Surrogate-model predictions

At the ML-predicted r2SCAN+rVV10 level, CaTi2O4(010) covered by YGe3(001) shows an ideal work of separation (W_sep) of 1.67 J m⁻².
At the ML-predicted r2SCAN+rVV10 level, IrGe4(0001) covered by Ti3AlC2(0001) shows an ideal work of separation (W_sep) of 4.16 J m⁻².
According to ML-predicted r2SCAN+rVV10, SnSe(010) (Cmcm) covered by Ta2C(01-11) (remark: this method failed a lab check: work of separation) has an ideal work of separation (W_sep) of 1.67 J m⁻².
According to ML-predicted r2SCAN+rVV10, SrNb2O6(010) covered by PrHg(110) (remark: this method failed a lab check: work of separation) has an ideal work of separation (W_sep) of 1.39 J m⁻².
According to ML-predicted r2SCAN+rVV10, GaF3(01-12) covered by YCo5(10-10) (remark: this method failed a lab check: work of separation) has an ideal work of separation (W_sep) of 2.05 J m⁻².
According to ML-predicted r2SCAN+rVV10, Pnma GeSe(001) on R-3m NaHF2(11-20) has an ideal work of separation (W_sep) of 0.24 J m⁻².
According to ML-predicted r2SCAN+rVV10, Hf3Te2(001) covered by SrSn2As2(0001) has an ideal work of separation (W_sep) of 0.37 J m⁻².
According to ML-predicted r2SCAN+rVV10, I-42m Cu2ZnGeSe4(001) on P4/nmm TmOI(001) has an ideal work of separation (W_sep) of 0.43 J m⁻².
According to ML-predicted r2SCAN+rVV10, Cr2O3(0001) covered by MgPd(110) (remark: this method failed a lab check: work of separation) has an ideal work of separation (W_sep) of 2.47 J m⁻².
At the ML-predicted r2SCAN+rVV10 level, TbHg(111) covered by Zn(0001) shows an ideal work of separation (W_sep) of 1.87 J m⁻².
According to ML-predicted r2SCAN+rVV10, Fm-3m YH2(110) on Pm-3n Nb3Ge(110) has an ideal work of separation (W_sep) of 2.6 J m⁻².
According to ML-predicted r2SCAN+rVV10, Fm-3m ScB12(100) on Pnma Sr2Sn(100) (remark: this method failed a lab check: work of separation) has an ideal work of separation (W_sep) of 1.73 J m⁻².